Rough figures, taken from calculations and perturbed at random.

If approximate DFT-HSE06 is used for the F_O–Si_Ga complex in ZnGaInO4 (P2/m, no. 10, ordered alloy), the resulting binding energy (positive if they attract) (between neutral defects) is about -0.2 eV.
For Cl on O's site next to Zn on Ga's site in beta-Ga2O3 (C2/m), the binding energy (positive if they attract) (between neutral defects) expected from approximate DFT-HSE06 is 4.46 eV.
Going by approximate DFT-HSE06, the binding energy (positive if they attract) (between neutral defects) for O on P's site next to Te on P's site in zinc-blende GaP (F-43m) (remark: the host may rearrange around O_P–Te_P(0)) should be 1.4 eV.
Checked the approximate DFT-HSE06 binding energy (positive if they attract) (between neutral defects) for the Be_B–H_i complex in h-BN (P63/mmc, no. 194) and got about 5.2 eV.
Turning to the Pt_Si–C_i complex in diamond cubic Si (Fd-3m, no. 227) (remark: Pt_Si–C_i(0) can rearrange into a lower defect; the host may rearrange around Pt_Si–C_i(0); Pt_Si–C_i can rearrange into a lower defect), the approximate DFT-HSE06 binding energy (positive if they attract) (between neutral defects) amounts to about 2.15 eV.
Note on the S_N–V_Ga complex in wurtzite GaN (P63mc, no. 186) (remark: S_N–v_Ga can rearrange into a lower defect): binding energy (positive if they attract) (between neutral defects) with approximate DFT-HSE06 is about 4.01 eV.
The approximate DFT-HSE06 prediction for the binding energy (positive if they attract) (between neutral defects) of Ge on Si's site next to interstitial O in 4H-SiC (P63mc) is -0.05 eV.
For the F_O–H_i complex in HfSiO4 (I41/amd, no. 141), the approximate DFT-HSE06 binding energy (positive if they attract) (between neutral defects) is about 4.66 eV.
Evaluating the binding energy (positive if they attract) (between neutral defects) for the Be_B–Be_B complex in h-BN (P63/mmc, no. 194) with approximate DFT-HSE06 gives 0.56 eV.
The approximate DFT-HSE06 functional places the binding energy (positive if they attract) (between neutral defects) for the B_Be–H_i complex in wurtzite BeO (P63mc, no. 186) at 4.8 eV.
For reference, the approximate DFT-HSE06 binding energy (positive if they attract) (between neutral defects) for the La_Ca–V_Ca complex in fluorite CaF2 (remark: the host may rearrange around v_Ca(0)) is 7.80 eV.
The approximate DFT-HSE06 binding energy (positive if they attract) (between neutral defects) for the Bi_Ge–P_Ge complex in diamond-cubic Ge (Fd-3m, no. 227) is 0.5 eV.
The approximate DFT-HSE06 number for the binding energy (positive if they attract) (between neutral defects) of the S_O–Sn_Si complex in alpha-quartz SiO2 (P3221, no. 154) is about 0.56 eV.
In the case of the S_O–Zr_Ga complex in β-Ga2O3 (C2/m, no. 12), the binding energy (positive if they attract) (between neutral defects) from approximate DFT-HSE06 is -0.5 eV.
